Estimates, from a fitted model

ML-estimated stiffness coefficient C12 [GPa]
K0.11Na0.89F (potassium sodium fluoride) is 21.7
SiRu3 is 208
Nb0.25B0.75 (niobium boride) is 112
Zn2SiS4 is 39.5
Pt0.85Te0.15 (platinum telluride) is 208
Ru2O3 (ruthenium oxide) is 220
TbNiAl4Mg2 is 46.8
AlV is 105
intermetallic Nb0.3Mo0.7 is 158
Ag3TeCl is 39.8
K2SBr6 is 12.9
CaH8Lu2 is 22.6
Gd2Pb2S7 (gadolinium lead sulfide) is 40.6
CaKF3 (calcium potassium fluoride) is 22.8
Sn2AgSbCl6 (space group Fm-3m) is 14.4
intermetallic Ru0.81Ni0.19 (space group Fm-3m) is 194
CaBr11Bi3 is 11.1
Pr2Ti2O7 (praseodymium titanium oxide) is 123
SmBN2 is 109
Ni21Ge2Sn6 is 129
intermetallic Sm4MgCu is 30.1
Ta0.3636Nb0.5454B2 is 119
K0.21Na0.79B5.67 (potassium sodium boride) is 30.8
intermetallic Co2Ti1.14Sn0.86 is 126